Surrogate-model predictions

Task: estimate the ML-r2SCAN+rVV10 result for a fcc Au(100)/hexagonal K$_{3}$As(0001) stack (remark: this method failed a lab check: work of separation).
Answer: separation work 1.14 J/m2

Q: What does ML-r2SCAN+rVV10 give for a perovskite KTaO$_{3}$(110)/cubic MgAl$_{2}$O$_{4}$(110) stack?
A: The separation work is 2.68 J/m2.

Q: What does ML-r2SCAN+rVV10 give for a rhombohedral CuInO$_{2}$(11$\bar{2}$0)/tetragonal BaTiO$_{3}$(110) stack?
A: The separation work is 1.46 J/m2.

Task: estimate the ML-r2SCAN+rVV10 result for a cubic TiN(100)/fcc Pb(100) stack.
Answer: separation work 0.78 J/m2